Estimated by a model fitted to DFT

| formula | symmetry | case | theory | result |
|---|---|---|---|---|
| diamond cubic silicon | #227 | copper-vacancy pair (Cuᵢ–v_Si) | ML-estimated HSE06 hybrid DFT | E_bind ((v_Si–Cuᵢ)′ formed from v_Si′′ + Cuᵢ•, energy cost of separating the pair) 2.03 eV |
| diamond-cubic germanium | - | tungsten-gallium pair (W_Ge–Ga_Ge) | ML-estimated HSE06 hybrid DFT | E_bind (p-type limit, E_F = E_v, energy cost of separating the pair) 0.82 eV |
| 2H-tungsten disulfide | - | silicon-nickel pair (Si_W–Ni_W) | surrogate HSE06 hybrid DFT | E_bind (neutral defects, energy cost of separating the pair) 0.18 eV |
| antiferrodistortive strontium titanate | - | sodium-germanium pair (Naᵢ–Ge_Sr) | ML-predicted HSE06 hybrid DFT | E_bind ((Ge_Sr–Naᵢ)′ formed from Ge_Sr′′ + Naᵢ•, energy cost of separating the pair) 0.44 eV |
| w-aluminum nitride | - | manganese-lithium pair (Mn_Al–Li_Al) | surrogate HSE06 hybrid DFT | E_bind (E_F = E_v + E_g/2, energy cost of separating the pair) -0.16 eV |
| hafnon (hafnium silicate) | - | phosphorus-carbon pair (P_Si–C_Hf) | surrogate HSE06 hybrid DFT | E_bind ((C_Hf–P_Si)′′′ formed from C_Hf′′ + P_Si′, energy cost of separating the pair) 1.87 eV |
| rutile tin dioxide | - | manganese-chlorine pair (Mnᵢ–Cl_O) | estimated HSE06 hybrid DFT | E_bind ((Cl_O–Mnᵢ)••• formed from Cl_O• + Mnᵢ••, energy cost of separating the pair) -0.85 eV |
| zinc blende gallium antimonide | - | vacancy-tungsten pair (v_Ga–W_Ga) | ML-HSE06 hybrid DFT | E_bind (p-type limit, E_F = E_v, energy cost of separating the pair) 0.44 eV |
| bixbyite indium oxide | #206 | nitrogen-hydrogen pair (Nᵢ–Hᵢ) | estimated HSE06 hybrid DFT | E_bind ((Hᵢ–Nᵢ)••• formed from Hᵢ• + Nᵢ••, energy cost of separating the pair) -0.48 eV |
| rhombohedral perovskite lanthanum aluminate | - | scandium-scandium pair (Sc_La–Sc_La) | estimated HSE06 hybrid DFT | E_bind ((Sc_La–Sc_La)× formed from Sc_La× + Sc_La×, energy cost of separating the pair) 0.05 eV |
| m-hafnium oxide | - | fluorine-carbon pair (Fᵢ–Cᵢ) | ML-estimated HSE06 hybrid DFT | E_bind ((Cᵢ–Fᵢ)× formed from Cᵢ• + Fᵢ′, energy cost of separating the pair) 0.97 eV |
| wurtzite gallium nitride | - | fluorine-arsenic pair (F_N–As_N) | surrogate HSE06 hybrid DFT | E_bind ((As_N–F_N)•• formed from As_N× + F_N••, energy cost of separating the pair) 0.21 eV |